crystal  symmetry  case  theory  phonon frequency below which 90% of the heat is carried [cm-1]
orthorhombic HfSc2O5  Cmcm, orthorhombic  at 300 K  ML-r2SCAN  227
Ce3CdAlS7  P63  at 300 K  ML-r2SCAN  93
orthorhombic SrSiOSe2  P2_12_12_1, orthorhombic  at 300 K  ML-r2SCAN  225
monoclinic ZnMgBaSb2  C2/m, monoclinic  at 300 K  ML-r2SCAN+rVV10  88